Task: estimate the ML-HSE06 hybrid DFT result for Sr3NiO4 in I4/mmm, no. 139.
Answer: electronic permittivity 3.84

Q: What does ML-HSE06, on the structure from r2SCAN+U give for Hf2Ga6Sn5O20 in P21/c, no. 14?
A: The electronic permittivity is 3.94.

Task: estimate the ML-r2SCAN meta-GGA result for Ca3SnCl2 in Cmcm, no. 63.
Answer: electronic permittivity 8.5

Q: What does ML-HSE06 hybrid DFT give for Ni2FeOsO6 in P-421m, no. 113?
A: The electronic permittivity is 6.81.